Output of a DFT surrogate for materials that may not exist (not calculations).

Zr₃V₂Ge₃ (space group P6₃/mcm) was studied in ML-r2SCAN meta-GGA, where its ρ_0 × λ equals 35 ×10⁻¹⁶ Ω m².

Within ML-r2SCAN meta-GGA, PtZn₂In (space group P6₃/mmc) is found to have a ρ_0 × λ of 14 ×10⁻¹⁶ Ω m².